Machine-learning estimates, not calculations

formula  theory  remark  work of separation [J/m²]
K(110) on NaTaO3(001) (orthorhombic perovskite structure)  estimated r2SCAN+rVV10  this method failed a lab check: a work of adhesion's change between two substrates  0.77